Calculated results with some random noise added

Calculations on Mg substituting for Ga directly beside substitutional F on the O site in β-Ga2O3 (C2/m) with approximate HSE06 yield a complex binding energy for total charge 0 of 0.69 eV.
Calculations on the S_O-F_i pair in α-quartz SiO2 with approximate HSE06 (remark: F_i can rearrange into a lower defect) yield a reaction energy gain for S_O(+1) + F_i(0) → S_O–F_i(+1) of 3.07 eV.
Calculations on Ca replacing a Hf atom beside Ba in place of one Hf atom in monoclinic HfO2 with approximate HSE06 yield a pair binding energy (Ba_Hf(-2) + Ca_Hf(-2) → Ba_Hf–Ca_Hf(-4)) of -0.2 eV.
With approximate HSE06, we obtain for La on Hf's site next to Y on Hf's site in Hf0.5Zr0.5O2 in hafnia's polar orthorhombic form, with Hf and Zr in alternate (001) planes (remark: the host may rearrange around La_Hf–Y_Hf(+2); the host may rearrange around La_Hf(+1); the host may rearrange around Y_Hf(+1)) a binding energy (positive if they attract) (La_Hf(+1) + Y_Hf(+1) → La_Hf–Y_Hf(+2)) of 1.36 eV.
With approximate HSE06, we obtain for an interstitial N atom immediately neighbouring Si occupying one C site in 4H-SiC (P63mc) (remark: Si_C–N_i(+3) can rearrange into a lower defect; Si_C–N_i can rearrange into a lower defect; N_i can rearrange into a lower defect) a binding energy evaluated at the valence band's top of 3.22 eV.
Calculations on F in place of one O atom next to a vacancy on the O site in baddeleyite (ZrO2) with approximate HSE06 yield a binding energy of the +3 complex of -0.01 eV.
Calculations on Al replacing a Zn atom next to a Li_Zn substitution in wurtzite ZnO (P63mc) with approximate HSE06 (remark: Li_Zn probably holds its hole too weakly here) yield a reaction energy gain for Al_Zn(+1) + Li_Zn(-1) → Al_Zn–Li_Zn(0) of 0.22 eV.
Calculations on a single Mg atom replacing Al adjacent to a single Hf atom replacing Al in α-Al2O3 with approximate HSE06 yield a binding energy of the neutral pair of 7.1 eV.
With approximate HSE06, we obtain for the P_C-C_i complex in diamond (remark: P_C–C_i(0) is lower with its parts further apart) a binding energy of the neutral pair of 3.87 eV.
Calculations on the Al_In-Si_In complex in bixbyite In2O3 with approximate HSE06 (remark: the host may rearrange around Al_In–Si_In(+3)) yield a reaction energy gain for Al_In(+1) + Si_In(+1) + h⁺ → Al_In–Si_In(+3) of 0.9 eV.
Calculations on the Li_Ga-Li_Ga pair in wurtzite GaN with approximate HSE06 (remark: the host may rearrange around Li_Ga–Li_Ga(-1)) yield a complex binding energy, Li_Ga(-1) + Li_Ga(0) → Li_Ga–Li_Ga(-1) of 1.13 eV.
Calculations on a nearest-neighbor pair of a Ni interstitial and a S atom occupying a Si site in diamond cubic Si (Fd-3m) with approximate HSE06 (remark: S_Si–Ni_i(-1) has rearranged away from the named sites) yield a binding energy of the complex formed via S_Si(0) + Ni_i(0) + e⁻ → S_Si–Ni_i(-1) of 0.44 eV.
With approximate HSE06, we obtain for a selenium atom occupying an arsenic site beside boron replacing a gallium atom in ZB GaAs a binding energy associated with B_Ga(0) + Se_As(+1) → B_Ga–Se_As(+1) of -0.39 eV.